Estimates, from a fitted model

# ML-estimated bandgap [eV]
AgZn₂.₉₅Cd₀.₀₅GaS₅ is 2.88
Ir₀.₅Tm₀.₅VO₄ is 1.81
In₀.₀₇Ga₀.₉₃As₀.₉Sb₀.₁ is 1.06
BaZr₀.₉Fe₀.₁O₃ is 3.04
Ag₃BrSe is 0.83
BaBr₆O₁₈Sn [P-1] is 4.45
Li0.5Zn0.5Ge1.74Ga0.26N3 is 3.40
NCBr0.97Cl0.03 is 6.22
K₂Se₈Si₃Te is 2.12
NaNdGa₀.₄Al₃.₆Se₈ is 2.75
HSY is 2.66
Bi₂Cl₁₅MgNaRh₂ is 1.94
Zn₀.₉₅Cd₀.₀₅GeAsP is 1.73
SrIn2Si4Ir4 is 0.32
K₂Te₀.₉₈Se₀.₀₂Br₆ is 2.03
K₂ZnSn₀.₀₆Ge₂.₉₄Se₈ is 2.27
Fe₀.₉₂Ga₀.₀₈I₂ is 3.63
PrAgZn₀.₉₆Be₀.₀₄P₂ is 0.79
Ag₃Fe₂In₉S₁₇ is 1.41
S₄SiSrZn is 4.14
AgAsRb₂S₄ [P-1] is 2.15
RbZn2LaCl2O3 is 5.01
Li3Ta3MnZnN8 is 1.70
Ge0.5B0.5 is 1.28
LiBr₀.₃₂Cl₀.₆₈ is 8.05
BiO₁₂P₃Sc₂ is 4.55
AsCr₃Na₂Se₈ is 0.85
Co₃S₀.₈Se₃.₂ is 0.25
Sc₂Hg₀.₆Mg₀.₄S₄ is 1.98
La₃.₆Dy₀.₄Ru₆Br₁₉ is 1.77
Ba3Sb2O7 is 2.16
Ru₀.₉₅Co₀.₀₅Ge is 0.20